Formula & Functional & Remark & Separation work [J m-2] \\
\hline
bilayer NiS2 & ML-r2SCAN+rVV10 & this method failed a lab check & 0.45 \\